Y2MgBe6Ni11 in P4/mbm by ML-DFT-r2SCAN => plasmonic quality factor −ε1/ε2 at 633 nm 0.40